ML estimates for materials that may not exist (not calculations)

| compound | space group | theory | remark | result |
|---|---|---|---|---|
| La2Si3Sn3 | Pmmm, #47 | ML-DFT-r2SCAN | - | shear modulus 34.0 GPa |
| GaTiB glass (atomic ratio Ga:Ti:B = 42:10:48) | - | ML-DFT-r2SCAN | a learned potential made the glass | density 5.43 g/cm³ |